Neural-network predictions (not simulated directly)

Compound, Space group, Method, Result
Cs₃GeS₄, "I4̄2m, tetragonal", ML-DFT (r2SCAN), vibrational Helmholtz energy A_vib at 100 K 17.8 meV/atom
BrO₂, "Pbca, orthorhombic", ML-r2SCAN + spin-orbit coupling, conduction-band spin-splitting coefficient α 0.0000 eV Å